K3AgMn2Br8 (space group #164)
functional: ML-r2SCAN+U+rVV10
electron effective mass along the c axis: 0.5 m₀

C13H9FN4O4 (space group #2)
functional: ML-r2SCAN+rVV10
electron effective mass along the c axis: 6 m₀

C12H16B2Mg (space group P21/c)
functional: ML-r2SCAN+rVV10
electron effective mass along the c axis: 4 m₀

Ba2VSbO8 (space group #163)
functional: ML-r2SCAN
electron effective mass along the c axis: 16 m₀

KHg2Co2F11 (space group C2/m)
functional: ML-r2SCAN+U
electron effective mass along the c axis: 12 m₀

Mo3P2O9 (space group C2/c)
functional: ML-r2SCAN+U
electron effective mass along the c axis: 2.6 m₀

Y2ZrS5 (space group #63)
functional: ML-r2SCAN+rVV10
electron effective mass along the c axis: 1.1 m₀

YWO4 (space group #14)
functional: ML-r2SCAN
electron effective mass along the c axis: 0.9 m₀